According to ML-r²SCAN, Ga4Sn3IrCa2 (P-4m2, #115) has a plasma energy ħω_p of 4.14 eV.
According to ML-r²SCAN, a neutral vacancy on the niobium sublattice (V_Nb) in ReNbTi2 (F-43m, #216) (Nb-rich) has a ΔE_f of 1.84 eV.
At the ML-r²SCAN level, Cs4O12Cl (P-1, #2) shows a formation energy of -0.75 eV/atom.
At the ML-r²SCAN+rVV10 level, the Ga(010)–Ta-terminated Ta2N(0001) interface (remark: this method failed a lab check) shows an interface separation energy of 3.89 J/m2.
At the ML-r²SCAN level, amorphous Al24Te55S21 (remark: a learned potential made the glass) shows a DC dielectric constant of 19.2.
According to ML-r²SCAN+rVV10, AgOCN (P21/m) (remark: without LO-TO splitting) has a highest optical phonon frequency at Γ of 2260 1/cm.
At the ML-r²SCAN level, amorphous iron-tantalum-cobalt-tellurium (33 at.% Fe, 23 at.% Ta, 22 at.% Co and 22 at.% Te) (remark: a learned potential made the glass; the modulus is about 15% above a fully relaxed glass's) shows a Young's modulus of 88 GPa.
At the ML-HSE level, a bromine dopant on an oxygen site (Br_O) in tricalcium tungstate (R-3, #148) (remark: further charges may be stable) shows an ε(+1/0) − E_v of 3.85 eV.
At the ML-r²SCAN level, a neutral In vacancy in Ba2RhIn (P21/m) (In-rich) shows a ΔE_f of 1.52 eV.
At the ML-r²SCAN level, Ti8B (P-4m2) shows an estimated bandgap of 0.00 eV.
At the ML-r²SCAN level, the (001) surface of Sr2Pd3AuSi4 (P-4m2) shows an O adsorption energy (r2SCAN) of -1.81 eV.
According to ML-r²SCAN, the (0 1 0) facet of ordered CdTe0.5S0.5 (Pna2_1, #33) has a valence band maximum below the vacuum level of 5.86 eV.
According to ML-r²SCAN+D3, amorphous antimony-selenium (28 at.% Sb and 72 at.% Se) (remark: a learned potential made the glass) has a form. energy of -0.08 eV/atom.
According to ML-r²SCAN+rVV10, a-B13.4W11In9O66.6 (remark: a learned potential made the glass) has an energy of formation from the elements of -2.23 eV/atom.
At the ML-r²SCAN with HSE06 band edges level, a vacancy on the hydrogen sublattice (V_H) in InLiRb2H6 (R-3m, #166) (remark: further charges may be stable) shows an ε(+1/0) − E_v of 2.28 eV.
According to ML-HSE, BAl4N5 (Cmc21) has an estimated bandgap of 5.46 eV.
At the ML-r²SCAN level, a-Y17.3Si12Al8.3O62.4 (remark: a learned potential made the glass) shows an estimated band gap (tail states included) of 4.53 eV.
According to ML-r²SCAN+rVV10 with HSE06 band edges, 1L HfSe2/VTe2 (remark: this method failed a lab check) has an electron barrier height of 0.27 eV.
At the ML-r²SCAN+rVV10 with HSE06 band edges level, I4/m Ti5Se4(100) on Fm-3m CaF2(110) (remark: this method failed a lab check) shows an electron barrier height of 2.70 eV.
According to ML-r²SCAN+rVV10, the (1 0 0) facet of Ga13In2Ni12Ti (F-43m, #216) has an electron work function of 4.49 eV.
At the ML-r²SCAN+U level, CrFe2MnO6 (Pbam, #55) (remark: without LO-TO splitting) shows a highest optical phonon frequency at Γ of 698 1/cm.
According to ML-r²SCAN with hybrid band edges, the a-Ti0.7Al0.3O1.85/4H-SiC interface (remark: a learned potential made the glass; this method failed a lab check) has a conduction band offset (insulator relative to the semiconductor) of -0.23 eV.
At the ML-r²SCAN level, Zn2InCu5Sb3Au7 (Cmmm, #65) shows a plasma energy ħω_p of 5.56 eV.
According to ML-r²SCAN+rVV10 with HSE06 band edges, monolayer antimonene on MoSi2(110) (remark: this method failed a lab check) has an electron barrier height of 0.72 eV.